# Estimates from a network trained on simulations for real and hypothetical materials (not calculations)

* P-3m1 Hf2N2S(01-11) on Pa-3 MgSe2(110), fit 2: ML-r²SCAN+rVV10 with HSE06 band edges valence offset (film less substrate) 0.23 eV
* LaPaO4 [Cm, No. 8]: ML-DFT (r2SCAN) energy of formation -3.90 eV/atom
* MgCuGe2O6(22-1) surface [C2/c, No. 15]: ML-r²SCAN+U surface energy 1.00 J/m2
* single-layer Bi2Se3/Cu(110) interface: ML-r²SCAN+rVV10 with HSE06 band edges (remark: this method failed a lab check) electron barrier -0.81 eV
* Cu11ZnGa4 [C2/m, No. 12]: ML-DFT (r2SCAN) shear modulus 43.7 GPa
* SrIr2P4 [I4/mmm], (112) surface: ML-DFT (r2SCAN) surface energy 0.73 J/m2
* amorphous Al51Na37B12 oxide: ML-r²SCAN+rVV10 (remark: a learned potential made the glass) density 2.53 g/cm³
* a-SiO2/a-HfO2 interface with Nd–Ta oxide interlayer (cation ratio 50:50): ML-DFT (r2SCAN) (remark: a learned potential made the glass; this method failed a lab check; the HfO2 is largely crystalline) threshold shift -0.300 V
* Li8Hf9N18(2-1-13) surface [P-31m, No. 162]: ML-DFT (r2SCAN) work function 4.15 eV
* Al–Si–O glass (26.8 at.% Al, 11 at.% Si and 62.2 at.% O): ML-r²SCAN with HSE06's shift (remark: a learned potential made the glass; this method failed a lab check) predicted Tauc gap 5.93 eV
* SnGeSe glass (atomic ratio Sn:Ge:Se = 8:25:67): ML-r²SCAN+rVV10 (remark: a learned potential made the glass) formation energy -0.21 eV/atom
* Ca2SnS4(10-1) surface [P2_1/m, No. 11]: an ML model of the study of adsorption in HSE06 (starting from r²SCAN's structures) adsorption energy of N by HSE06 1.94 eV
* amorphous Y72As23La5 oxide: ML-hybrid DFT (HSE06) (remark: a learned potential made the glass) predicted gap with tail states 4.80 eV
* CaMoO4(001) covered by Os(0001): ML-r²SCAN+rVV10 (remark: this method failed a lab check) work of separation 1.00 J/m²
* CdSe–AlGaSb (Al fraction 0.1875) heterointerface on a (001) InP substrate: ML-HSE06 + SOC (remark: this method failed a lab check) electron barrier from the first layer into the second 1.00 eV
* Al–Ti–O glass (32.6 at.% Al, 6.2 at.% Ti and 61.2 at.% O): ML-DFT (r2SCAN) (remark: a learned potential made the glass) static dielectric constant 10.8